Every entry in this file is a machine-learned estimate of what the listed functional would return, not a calculated or measured result. Some random noise has been added.

The short answer is that the ML-estimated r²SCAN separation energy per unit area (after relaxation, impurity kept on the side that minimizes the energy) for Be(0001)/fluorite-type NiSi$_2$(110) with 11.0 H atoms per square nanometre between film and substrate (remark: not checked against measurements) is about 0.17 J/m2.
At the ML-estimated r²SCAN level, the relaxed work of separation (cost per unit area of detaching the film, with the impurity on the more favourable face) for a layer of Cu(001) on a substrate of HfO$_2$($\bar{1}$11) (baddeleyite type) with S at a coverage of 0.43 ML sandwiched between them (remark: not checked against measurements) is 0.14 J/m2.
Here the interstitial detachment energy (cost of moving the added interstitial far from the cluster, all species neutral) for the complex formed when Ag at an interstitial site joins a vacancy decorated with one Ga on adjacent substitutional sites in Ge is given by ML-estimated HSE as 3.5 eV.
With exchange and correlation described by ML-estimated HSE, the E_b (positive if bound) for neutral defects for the complex formed by a substitutional Cu dopant and an interstitial H atom (Cu(Si)–Hᵢ) in diamond cubic Si (Fd-3m) is 1.9 eV.
ML-estimated r²SCAN | the interface between K(110) and TaN(110) (rock salt type) containing 4.1e14 atoms/cm² of Zr (remark: not checked against measurements) | relaxed work of separation | about 0.6 J/m2
The value we adopt for the ML-estimated r²SCAN segregation energy (final minus initial energy as the dopant leaves the semiconductor interior for the best interface site) of Mo at an interstitial site at the Si(110) face beneath a layer of Ti$_3$Ir (relaxed from COD 1537950) (remark: an idealized interface) is about -1.8 eV.
ML-estimated HSE | a nearest-neighbor Ru_Ge–Zr_Ge pair in zinc-blende SiGe (an ordered alloy) | complex binding energy for neutral pair from neutral constituents (energy released on pairing) | 0.5 eV
System: Ge containing the Zr interstitial attached to a vacancy with one Al on neighbouring lattice sites; functional: ML-estimated HSE; attachment energy (one extra neutral interstitial joining a neutral cluster, positive if bound): 2.9 eV.
What does ML-estimated HSE give for the binding energy (energy released on pairing) for neutral pair from neutral constituents of a complex of a Ta dopant on an In site and a missing In atom in cubic In2O3? about 3.6 eV.
